Estimates for ideal, clean interfaces

Formula  Theory  Work of separation per unit area [J/m^2]
C15 PrPt2(110)/hexagonal Nb3S4(10-10) interface  ML-predicted r²SCAN+rVV10  2.11